Neural-network predictions for materials that may not exist (not calculations)

[ML-r2SCAN] Ag2CuPO4 (P21/c): vibrational contribution to the free energy at 50 K = 65.1 meV per atom